trigonal La3Ti2Al4Zn9Ni3 [P-3m1]; ML-DFT-r2SCAN; ρλ product along the best axis 21.6 ×10⁻¹⁶ Ω m²